Predictions of a model fitted to DFT for real and hypothetical materials (not simulated directly)

crystal, theory, remark, electron Schottky barrier [eV]
single-layer ZrSe₃ on a NiTe₂ electrode, ML-r2SCAN+rVV10 with HSE06 band edges, this method failed a lab check, 0.41
single-layer TiS₃ on a RhTe₂ electrode, ML-r2SCAN+rVV10 with HSE06 band edges, this method failed a lab check, 0.52
single-layer GeS on a Zn(0001) electrode, ML-r2SCAN+rVV10 with HSE06 band edges, this method failed a lab check, 0.91
single-layer ZrNCl on an Os(0001) electrode, ML-r2SCAN+rVV10 with HSE06 band edges, this method failed a lab check, 0.36
single-layer α-In₂Se₃ (tetrahedral In down) on a Mo(111) electrode, ML-r2SCAN+rVV10 with HSE06 band edges, this method failed a lab check, 0.39
single-layer HfS₂ on a Mo(110) electrode, ML-r2SCAN+rVV10 with HSE06 band edges, this method failed a lab check, 0.41
monolayer ZrSe2 on TiTe2, ML-r2SCAN+rVV10 with HSE06 band edges, this method failed a lab check, 0.26
monolayer GeSe on Ru(10-10), ML-r2SCAN+rVV10 with HSE06 band edges, this method failed a lab check, 0.67
single-layer WSSe (S side down) on an Ag(110) electrode, ML-r2SCAN+rVV10 with HSE06 band edges, this method failed a lab check, 0.29
monolayer PtTe2 on Td-MoTe2, ML-r2SCAN+rVV10 with HSE06 band edges, this method failed a lab check, 0.85
single-layer ZrS₃ on a Bi(011̄2) electrode, ML-r2SCAN+rVV10 with HSE06 band edges, this method failed a lab check, 0.11
single-layer PtS₂ on a Nb(110) electrode, ML-r2SCAN+rVV10 with HSE06 band edges, this method failed a lab check, 1.89
monolayer SnO on CoSi2(111), ML-r2SCAN+rVV10 with HSE06 band edges, this method failed a lab check, 1.58
single-layer GaTe on a Sn(100) electrode, ML-r2SCAN+rVV10 with HSE06 band edges, this method failed a lab check, 0.64
single-layer MoS₂ on a Bi(0001) electrode, ML-r2SCAN+rVV10 with HSE06 band edges, this method failed a lab check, 0.18
single-layer HfS₂ on an Ag(110) electrode, ML-r2SCAN+rVV10 with HSE06 band edges, this method failed a lab check, 0.23
monolayer SnSe2 on Ru(0001), ML-r2SCAN+rVV10 with HSE06 band edges, this method failed a lab check, 0.31
single-layer ZrS₂ on a NiSi₂(111) electrode, ML-r2SCAN+rVV10 with HSE06 band edges, this method failed a lab check, 0.41
single-layer WSi₂N₄ on a Fe(100) electrode, ML-r2SCAN+rVV10 with HSE06 band edges, this method failed a lab check, 0.22
single-layer MoSSe (S side down) on a TaC(100) electrode, ML-r2SCAN+rVV10 with HSE06 band edges, this method failed a lab check, 0.18
monolayer GeS on Ga(010), ML-r2SCAN+rVV10 with HSE06 band edges, this method failed a lab check, 1.03
single-layer BiOI on an Ag(100) electrode, ML-r2SCAN+rVV10 with HSE06 band edges, this method failed a lab check, -0.57
monolayer PdSe2 on Mo(110), ML-r2SCAN+rVV10 with HSE06 band edges, this method failed a lab check, 1.12
single-layer WSi₂N₄ on an IrO₂(110) electrode, ML-r2SCAN+rVV10 with HSE06 band edges, this method failed a lab check, 2.16